Machine-learning estimates, not calculations

We ran ML-r²SCAN+rVV10 on a cubic TiRu(111)/monoclinic Ga4GeO8(20-1) junction (remark: this method failed a lab check: work of separation) and found that its work of separation W_sep is 1.69 J m⁻².
We ran ML-r²SCAN+rVV10 on a trigonal Ta2C(01-11)/TaN(10-11) (P-6m2) junction and found that its work of separation W_sep is 3.96 J m⁻².
We ran ML-r²SCAN+rVV10 on a body-centered cubic Mo(111)/tetragonal SrS2(100) junction (remark: this method failed a lab check: work of separation) and found that its work of separation W_sep is 2.93 J m⁻².
When Fm-3m Al(111) on Cmcm NiB(110) is calculated with ML-r²SCAN+rVV10, the work of separation W_sep is 3.1 J m⁻².
We ran ML-r²SCAN+rVV10 on Im-3m Ta(100) on I4/mmm Ba2ZrS4(001) (remark: this method failed a lab check: work of separation) and found that its work of separation W_sep is 1.45 J m⁻².
We ran ML-r²SCAN+rVV10 on a cubic CoSi2(111)/cubic MgAu(110) junction and found that its work of separation W_sep is 2.15 J m⁻².
We ran ML-r²SCAN+rVV10 on a pyrochlore Bi2Ru2O7(111)/hexagonal CdSe(10-10) junction (remark: this method failed a lab check: work of separation) and found that its work of separation W_sep is 0.65 J m⁻².
We ran ML-r²SCAN+rVV10 on BaF2(110) covered by Ir(001) (remark: this method failed a lab check: a work of adhesion's change between two substrates) and found that its work of separation W_sep is 0.56 J m⁻².